Crystal; Symmetry; System; Method; Remark; Result
La2Ni3 on GaN(000-1); -; -; ML-r2SCAN; -; interfacial energy 0.18 J/m^2
tetragonal Ba4BiAsO; I4mm; -; ML-r²SCAN+rVV10; without LO-TO splitting; highest-frequency Γ mode without LO–TO splitting 260 1/cm
a-Si0.6Al0.32Y0.08O1.8; -; -; ML-r2SCAN; a learned potential made the glass; per-atom formation energy -3.04 eV/atom
SrCo3(P2O7)2; P21/c; -; ML-r²SCAN+U; without LO-TO splitting; highest-frequency Γ mode without LO–TO splitting 1218 1/cm
monoclinic Sr2PN3; C2/c; (010)-oriented surface; ML-r²SCAN+rVV10; -; ionization potential (IP) 2.07 eV
Cu2GeS3; Cc; Ge migration by the vacancy mechanism, charge: 3, path: the easiest; ML-HSE06 on a learned potential's paths; -; migration energy 0.95 eV
amorphous Ca66Ti22Mg12; -; -; ML-r2SCAN; "a learned potential made the glass; the modulus is about 15% above a fully relaxed glass's"; elastic modulus (E) 21.3 GPa
NiAl(111) on LaCuO2(11-20); -; -; ML-r²SCAN+rVV10 with HSE06 band edges; this method failed a lab check; n-SBH 1.08 eV
Hg0.5Mg0.5S0.5625Se0.4375/AlSb0.5625As0.4375, pseudomorphic on GaP(001); -; -; ML-HSE06 with spin–orbit coupling; this method failed a lab check; valence band step from AlAs0.4375Sb0.5625 to Hg0.5Mg0.5S0.5625Se0.4375 -1.42 eV
C18H32CdN6O8; C2; F on O's site; ML-DD-RSH-CAM; further charges may be stable; transition level ε(0/−1) measured from the VBM 6.93 eV
monoclinic C5H6N4O; P21; neutral C monovacancy, under carbon-rich conditions; ML-r2SCAN; -; formation enthalpy 0.55 eV
cubic sodium rhenium oxide (NaRe2O6); Fm-3m; -; ML-r2SCAN; -; formation energy -1.81 eV/atom